Surrogate-model predictions

baddeleyite-type HfO2, W at a Hf site next to a Na_i interstitial / ML-HSE06 (remark: shallow levels aren't counted) / +1/0 level, VBM-referenced: 4.52 eV
corundum (Al2O3), B in place of one Al atom next to substitutional Cd on the Al sublattice / surrogate HSE06 (remark: shallow levels aren't counted) / (0/-1) level measured from the valence band maximum: 1.47 eV
4H-SiC, Al_Si-Au_Si pair / estimated HSE06 / binding energy for Al_Si(-1) + Au_Si(0) → Al_Si–Au_Si(-1): 0.1 eV